crystal; symmetry; case; theory; remark; result
Bi2Zn2MgS6 (100) surface; I41; -; ML-r²SCAN; -; ionisation energy 5.9 eV
DyI3O9; P21/c; F-on-O substitution (F_{O}); ML-DD-RSH-CAM; "further charges may be stable; 4f levels left out"; donor level (1+/0) above E_v 3.5 eV
EuNa3Sb2O6; P-3m1; -; ML-r²SCAN; -; ΔH_f -2.0 eV atom⁻¹
InAg2BO4; I-4; In antisite on the B site (In_{B}); ML-HSE06; further charges may be stable; acceptor level (0/1-) above E_v 1.9 eV
BeSiAsP; Pmm2; -; ML-r²SCAN; -; electronic contribution to the dielectric constant from r2SCAN 9
non-crystalline hafnium-gallium-selenium (19 at.% Hf, 4 at.% Ga and 77 at.% Se); -; -; ML-r²SCAN with HSE06's shift; "a learned potential made the glass; this method failed a lab check"; predicted optical band gap E_g from the Tauc plot 1.7 eV
Y5NaO10; P4/nbm; -; ML-r²SCAN; -; electronic contribution to the dielectric constant 3.7
U2CeK3O9; P3m1; -; ML-r²SCAN+U; -; electron band mass 18 m₀